The ML-estimated fundamental band gap of Ba3CoO4Cl (Pnma) is 1.93 eV.
The ML-estimated bulk modulus B of PrAgTeCl2 is 41.1 GPa.
The ML-estimated direct gap of AgSc0.89Sn0.11O2 is 3.97 eV.
The ML-estimated melting point T_m of Br2 C1 is 323 K.